The following values are all machine-learning estimates of the named functional's results, rather than calculations or measurements. Some random noise has been added.

Going by ML-r2SCAN, the best-site segregation energy for a single O interstitial where PtIn2 (relaxed from COD 9009697) meets Si(001) (remark: an idealized interface) should be about -0.5 eV.
In this work, the interface segregation energy (lowest-energy interface site minus semiconductor bulk site) for one Ni atom in an interstitial position at the interface of SiGe(110) with an overlayer of WSi2 (remark: an idealized interface) at the ML-r2SCAN level is -1.42 eV.
The ML-r2SCAN prediction for the interfacial segregation energy of a single In atom replacing Si at the plane of contact between Pd (fcc) and Si(001) (remark: an idealized interface) is about -2.01 eV.
The short answer is that the ML-r2SCAN segregation energy (final minus initial energy as the dopant leaves the semiconductor interior for the best interface site) for an interstitial N atom at the boundary between Si(110) and a film of ErSb (remark: an idealized interface) is -2.3 eV.
Entry for substitutional Ge on the Si site at the boundary between Si(001) and a film of amorphous B0.9Hf0.1O1.55 (remark: an idealized interface; a learned potential made the glass): ML-r2SCAN energy of segregation (dopant at the optimal interface site minus dopant in the semiconductor) = -0.1 eV.
The ML-r2SCAN dopant segregation energy (best interface site relative to the semiconductor interior, negative if the interface is preferred) for B at a site normally held by Si placed at the Nb3Ge-on-Si(001) interface (remark: an idealized interface) is about -1.0 eV.
For the Hf interstitial at the interface of SiGe(110) with an overlayer of Ru (remark: an idealized interface), the interface segregation energy (lowest-energy interface site minus semiconductor bulk site) at the ML-r2SCAN level of theory is -4.2 eV.
Our ML-r2SCAN estimate of the segregation energy (dopant energy at the best interface site minus that inside the semiconductor) for an interface between TiCu2Al and Si(111) containing interstitial Ta (remark: an idealized interface) is -2.5 eV.
If you need the minimum segregation energy (interface minus semiconductor interior, at the most favourable site) for the N_i defect at the plane of contact between Mo3Ge and Ge(001) (remark: an idealized interface), ML-r2SCAN gives about -2.6 eV.
Applied to the Au2Ga (relaxed from COD 1510410)/Si(001) interface with a single Cu interstitial (remark: an idealized interface), ML-r2SCAN gives the dopant segregation energy as -1.2 eV.
[ML-r2SCAN] The segregation energy (minimum dopant energy over interface sites minus its energy within the semiconductor) for interstitial F at the buried interface of CoSi (FeSi type)-covered Si(110) (remark: an idealized interface) is -1.73 eV.
For the interfacial dopant segregation energy for a single Mn interstitial at an interface site in the W (bcc)/SiGe(001) stack (remark: an idealized interface), the ML-r2SCAN value is about -2.55 eV.
The table lists the ML-r2SCAN interfacial segregation energy (energy at the preferred interface site, taking the semiconductor interior as zero) for an interface between Sc3Si5 and Ge(001) containing one N atom in place of a host Ge atom (remark: an idealized interface) as about -2.91 eV.
For a single W interstitial at an interface site in the amorphous Tm0.9Zn0.1O1.45/Ge(001) stack (remark: an idealized interface; a learned potential made the glass), the best-site segregation energy at the ML-r2SCAN level of theory is about -7.67 eV.
